| compound | theory | remark | result |
|---|---|---|---|
| LaIn₀.₇₅Al₀.₂₅O₃/LaSc₀.₂₅Al₀.₇₅O₃ heterojunction grown on NaTa₀.₇₅Nb₀.₂₅O₃(001) | an ML model of a dielectric-dependent hybrid + SOC | this method failed a lab check | conduction band offset Ec(LaAl₀.₇₅Sc₀.₂₅O₃) − Ec(LaAl₀.₂₅In₀.₇₅O₃) 0.35 eV |
| β-Ga₁.₇₅Al₀.₂₅O₃/β-Al₀.₂₅In₀.₅Ga₁.₂₅O₃ heterojunction grown on β-Al₀.₂₅Ga₁.₇₅O₃(010) | an ML model of a dielectric-dependent hybrid + SOC | this method failed a lab check | conduction band offset Ec(β-Al₀.₂₅In₀.₅Ga₁.₂₅O₃) − Ec(β-Al₀.₂₅Ga₁.₇₅O₃) -0.59 eV |
| PbSnO₃/Bi₀.₅Y₀.₅ScO₃ heterojunction grown on SrTiO₃(001) | an ML model of a dielectric-dependent hybrid + SOC | this method failed a lab check | conduction band offset Ec(Y₀.₅Bi₀.₅ScO₃) − Ec(PbSnO₃) 1.40 eV |
| KNbO₃/K₀.₅Ag₀.₅Nb₀.₅Sb₀.₅O₃ heterojunction grown on LSAT(001) | an ML model of a dielectric-dependent hybrid + SOC | this method failed a lab check | conduction band offset Ec(K₀.₅Ag₀.₅Nb₀.₅Sb₀.₅O₃) − Ec(KNbO₃) 1.34 eV |
| β-Ga₀.₇₅Al₁.₂₅O₃/β-Ga₁.₅Al₀.₅O₃ heterojunction grown on β-In₀.₂₅Ga₁.₇₅O₃(010) | an ML model of a dielectric-dependent hybrid + SOC | this method failed a lab check | conduction band offset Ec(β-Al₀.₅Ga₁.₅O₃) − Ec(β-Al₁.₂₅Ga₀.₇₅O₃) -0.78 eV |
| SrZrO₃/YSc₀.₅Al₀.₅O₃ heterojunction grown on BaSnO₃(001) | an ML model of a dielectric-dependent hybrid + SOC | this method failed a lab check | conduction band offset Ec(YAl₀.₅Sc₀.₅O₃) − Ec(SrZrO₃) 0.78 eV |
| LaLu₀.₅Ga₀.₅O₃/Sr₀.₅Ba₀.₅ZrO₃ heterojunction grown on BaSnO₃(001) | an ML model of a dielectric-dependent hybrid + SOC | this method failed a lab check | conduction band offset Ec(Ba₀.₅Sr₀.₅ZrO₃) − Ec(LaGa₀.₅Lu₀.₅O₃) -1.49 eV |
| β-In0.5Ga1.5O3/β-Al0.5Ga1.5O3 on β-Al0.25Ga1.75O3(001) | an ML model of a dielectric-dependent hybrid + SOC | this method failed a lab check | conduction band offset Ec(β-Al₀.₅Ga₁.₅O₃) − Ec(β-In₀.₅Ga₁.₅O₃) 0.75 eV |
| β-AlGa₀.₅In₀.₅O₃/β-Ga₁.₅Al₀.₅O₃ heterojunction grown on β-Y₁.₂₅Ga₀.₇₅O₃(001) | an ML model of a dielectric-dependent hybrid + SOC | this method failed a lab check | conduction band offset Ec(β-Al₀.₅Ga₁.₅O₃) − Ec(β-AlIn₀.₅Ga₀.₅O₃) 0.36 eV |
| SrZr0.5Ti0.5O3/Ba0.5Sr0.5Sn0.75Ge0.25O3 on LaLuO3(001) | an ML model of a dielectric-dependent hybrid + SOC | this method failed a lab check | conduction band offset Ec(Ba₀.₅Sr₀.₅Sn₀.₇₅Ge₀.₂₅O₃) − Ec(SrZr₀.₅Ti₀.₅O₃) -1.81 eV |
| β-Al₁.₂₅In₀.₂₅Ga₀.₅O₃/β-Ga₁.₇₅Al₀.₂₅O₃ heterojunction grown on β-Al₀.₂₅Ga₁.₇₅O₃(010) | an ML model of a dielectric-dependent hybrid + SOC | this method failed a lab check | conduction band offset Ec(β-Al₀.₂₅Ga₁.₇₅O₃) − Ec(β-Al₁.₂₅In₀.₂₅Ga₀.₅O₃) -0.49 eV |
| Sr₀.₅Pb₀.₅Zr₀.₅Sn₀.₅O₃/LaScO₃ heterojunction grown on CaHfO₃(001) | an ML model of a dielectric-dependent hybrid + SOC | this method failed a lab check | conduction band offset Ec(LaScO₃) − Ec(Sr₀.₅Pb₀.₅Zr₀.₅Sn₀.₅O₃) 1.51 eV |